At the ML-DFT-HSE06 level, BiAl3Te6 in C2 shows a predicted band gap of 1.8 eV.
At the ML-DD-RSH-CAM with spin-orbit coupling level, BaCu2SnSe4 in Ama2 shows a predicted band gap of 1.9 eV.
According to ML-DFT-HSE06, Zn2SmNi2TaO8 in P4/mmm, #123 (remark: 4f levels left out) has a predicted band gap of 2.6 eV.
According to ML-HSE06 with spin-orbit coupling, SrLaSn2SiP3S12 in P1, #1 has a predicted band gap of 2.8 eV.